Estimates, from a fitted model

Columns: ML-estimated bulk modulus [gigapascals]; ML-estimated polycrystalline shear modulus [GPa]; ML-estimated formation enthalpy [eV/atom]; ML-estimated Debye temperature θ_D [K]
Ge1.01S0.25Te0.75 36.6 18 -0.23 210
AuN₃ 16.4 9 0.8 160
rubidium hexabromoplatinate(IV) (Rb$_{2}$PtBr$_{6}$) 13.9 7.0 -1.2 120
NO$_{3}$Te 23.7 15 -0.55 220
Mg$_{0.05}$Co$_{0.95}$O 175 67 -1.4 510
MgO$_{6}$TiZn$_{3}$ 147 62 -2.5 510
GaO$_{6}$RbSi$_{2}$ (space group C2/c, #15) 72 46 -2.8 490
Mg$_{0.82}$Fe$_{0.18}$O 162 110 -2.8 800